Properties predicted by machine learning:

Compound; Symmetry; System; Method; Remark; Result
tetragonal Au2InLa5; I4/mcm; -; ML-DFT-r2SCAN; -; Drude plasma energy ħΩ_p 2.04 eV
Mg2Cu2In; Cmmm; -; ML-DFT-r2SCAN; -; Drude plasma energy ħΩ_p 7.33 eV
Ga7AlSb8; F-43m; interstitial Ga; ML-r2SCAN+rVV10 with HSE06 band edges; further charges may be stable; (0/1+) donor level above the valence band 0.93 eV
orthorhombic La3SbAs2; Pmmn; -; ML-DFT-r2SCAN; -; B_0 62 GPa
amorphous Si26.8Sc9.1Ti1.9O44.8N17.4; -; -; ML-DFT-r2SCAN; a learned potential made the glass; predicted band gap (tail states included) 2.64 eV
amorphous Si41Ta41Hf18 oxide; -; -; ML-r2SCAN+rVV10; a learned potential made the glass; density (d) 5.55 g/cm3
amorphous Si19.7La14.3Ca2.6O63.4; -; -; ML-r2SCAN with HSE06's shift; "a learned potential made the glass; this method failed a lab check"; predicted E_Tauc 6.36 eV
CaI2 bilayer; -; -; ML-r2SCAN+rVV10; this method failed a lab check; work of adhesion 0.163 J/m^2
tetragonal RhNi21In3Y7; I-42d; neutral Y vacancy (V_Y), Y-rich growth conditions; ML-DFT-r2SCAN; -; ΔE_f 3.55 eV
orthorhombic Cr2YS4; Imma; -; ML-DFT-r2SCAN; -; modulus of rigidity 33.9 GPa
BaMg2As2; Pnma; -; ML-DFT-r2SCAN; -; isotopically pure average lattice thermal conductivity at room temperature (r2SCAN, BTE) 2.43 W/m-K
In0.875Ga0.125As/AlAs0.5Sb0.5 on InAs0.1875P0.8125(001); -; -; ML-HSE06 + SOC; this method failed a lab check; barrier height for holes going from In0.875Ga0.125As to AlAs0.5Sb0.5 0.13 eV